Machine-learning estimates, not calculations

β-Si3N4 (space group P63/m), K on Si's site next to interstitial H; ML-HSE06 (remark: shallow levels aren't counted); (-1/-2) CTL below the CBM 3.76 eV
ZrSiO4 (space group I41/amd), In on Zr's site next to P on O's site; ML-estimated HSE06; pair binding energy (isolated defects minus complex) for In$_{Zr}$ (q = -1) + P$_{O}$ (q = 0) ⇌ (In$_{Zr}$–P$_{O}$) (q = -1) 0.37 eV
bromellite (beryllium oxide), substitutional magnesium impurity at the beryllium site complexed with a substitutional barium impurity at the beryllium site; ML-predicted HSE06; pair binding energy (isolated defects minus complex) for Ba$_{Be}$ (q = -2) + Mg$_{Be}$ (q = 0) ⇌ (Ba$_{Be}$–Mg$_{Be}$) (q = -2) 1.07 eV
cubic yttria (space group Ia-3), substitutional molybdenum impurity at the yttrium site complexed with a substitutional fluorine impurity at the oxygen site; estimated HSE06; pair binding energy (isolated defects minus complex) for F$_{O}$ (q = +1) + Mo$_{Y}$ (q = 0) ⇌ (F$_{O}$–Mo$_{Y}$) (q = +1) 0.26 eV
diamond-cubic germanium (space group Fd-3m), lattice vacancy complexed with beryllium on a lattice site; ML-predicted HSE06 (remark: shallow levels aren't counted); (0/-1) CTL above the VBM 0.08 eV
diamond-cubic carbon, vacancy-mediated iron diffusion on the carbon sublattice, charge state -2; ML-estimated HSE06; migration barrier 7.43 eV
zinc-blende Si$_{0.5}$Ge$_{0.5}$, substitutional phosphorus impurity at the germanium site complexed with a substitutional boron impurity at the silicon site, long-range-ordered alloy; ML-predicted HSE06; pair binding energy (isolated defects minus complex) for Fermi energy at the conduction band edge 0.3 eV
hafnon (hafnium silicate), vacancy on the hafnium sublattice complexed with a substitutional magnesium impurity at the hafnium site; ML-HSE06; pair binding energy (isolated defects minus complex) for Mg$_{Hf}$ (q = 0) + V$_{Hf}$ (q = 0) ⇌ (Mg$_{Hf}$–V$_{Hf}$) (q = 0) 1.44 eV
hexagonal La2O3 (space group P-3m1), Sb on La's site next to Sc on La's site; ML-HSE06; pair binding energy (isolated defects minus complex) for Sb$_{La}$ (q = -2) + Sc$_{La}$ (q = -1) ⇌ (Sb$_{La}$–Sc$_{La}$) (q = -3) 0.16 eV
corundum aluminum oxide, vacancy-mediated bromine diffusion on the oxygen sublattice, charge state +1; ML-r2SCAN; migration barrier 4.72 eV
2H-aluminum nitride, native nitrogen interstitial complexed with a substitutional phosphorus impurity at the aluminum site; ML-HSE06; pair binding energy (isolated defects minus complex) for P$_{Al}$ (q = +2) + N$_{i}$ (q = -1) ⇌ (P$_{Al}$–N$_{i}$) (q = +1) 2.5 eV
IGZO (InGaZnO$_4$) (space group P2/m), substitutional calcium impurity at the indium site complexed with a substitutional arsenic impurity at the zinc site, long-range-ordered alloy; ML-HSE06 (remark: shallow levels aren't counted); (+2/+1) CTL above the VBM 2 eV
zinc-blende indium phosphide, substitutional cadmium impurity at the indium site complexed with a substitutional calcium impurity at the indium site; ML-HSE06; pair binding energy (isolated defects minus complex) for Fermi energy at the conduction band edge -0.31 eV
SnO (space group P4/nmm), Ti migration by the interstitial mechanism, tetragonal, charge 0; surrogate r2SCAN; migration barrier 1.02 eV
alpha-quartz SiO2 (space group P3221), As on O's site next to O on Si's site; estimated HSE06; pair binding energy (isolated defects minus complex) for As$_{O}$ (q = -1) + O$_{Si}$ (q = -1) ⇌ (As$_{O}$–O$_{Si}$) (q = -2) 3.01 eV
4H-silicon carbide (space group P6$_3$mc), interstitial fluorine atom complexed with a substitutional scandium impurity at the carbon site; surrogate HSE06; pair binding energy (isolated defects minus complex) for Fermi energy at the valence band edge 1.45 eV